ML estimates for possibly hypothetical materials.

We ran ML-r2SCAN with HSE06's shift on melt-quenched amorphous Si14As86 (remark: a learned potential made the glass; this method failed a lab check) and found that its predicted Tauc gap is 1.1 eV.
When Na3AsSe4 (I-43m) is calculated with ML-r2SCAN+rVV10, the compression modulus is 26 GPa.
We ran ML-r2SCAN+rVV10 on CsDy2CuSe4 (Cmcm) and found that its electron band mass is 0.6 mₑ.
When a GaAsSb (Sb fraction 0.875)/GaAsSb (Sb fraction 0.8125) heterostructure on InAs(001) is calculated with ML-HSE06 + spin-orbit coupling (remark: this method failed a lab check), the valence-band edge of GaAs0.125Sb0.875 above that of GaAs0.1875Sb0.8125 is 0.0 eV.
When InCa2SbO6 (P2_1, No. 4) is calculated with ML-DFT (r2SCAN), the average LTC at room temperature excluding isotope scattering, from r2SCAN Boltzmann transport calculations is 4 W/m-K.
We ran ML-DFT (r2SCAN) on AlAgCuZr (F-43m, No. 216) and found that its ρ(300 K) is 19 micro-ohm cm.
When Cu3Au(111) on Mg-ended KMgF3(001) (cubic perovskite structure) is calculated with ML-r2SCAN+rVV10 (remark: this method failed a lab check), the work of separation W_sep is 0.5 J m-2.
When double-layer InOBr is calculated with ML-r2SCAN+rVV10 (remark: this method failed a lab check), the ideal work of separation is 0.21 J m-2.
We ran ML-hybrid DFT (HSE06) on Cs5As2InSe6 (C2/m, No. 12) and found that its predicted bandgap energy is 2.4 eV.
We ran ML-DFT (r2SCAN) on the Va_{Au}× defect in SnAu (Pnma, No. 62) (Au-rich limit) and found that its formation energy E_f is 0.6 eV.
We ran ML-DFT (r2SCAN) on PtBa5As2O (Cmc2_1, No. 36) and found that its predicted bandgap energy is 0.9 eV.
We ran ML-hybrid DFT (HSE06) on a (10-14) slab of HfSc2MgSe6 (R3, No. 146) (from the bulk band edges) and found that its VBM depth below vacuum is 6.2 eV.
We ran ML-DFT (r2SCAN) on the (211) surface of Fe65Si63 (Pm-3m) and found that its electron work function is 4.7 eV.
When WRb3O3F3 (R3, No. 146) is calculated with ML-DFT (r2SCAN), the effective mass (holes) is 24 mₑ.
We ran ML-DFT (r2SCAN) on a (130) slab of CCd5O6 (C2/m, No. 12) and found that its γ_surf is 0.6 J m-2.
We ran ML-r2SCAN+rVV10 on In4Cs2TeS6 (Cm, No. 8) and found that its electron band mass is 0.3 mₑ.